# Surrogate-model predictions (not calculations)

[ML-DFT (r2SCAN)] MoP (space group I41md): vibrational free energy at 50 K = 51.1 meV atom⁻¹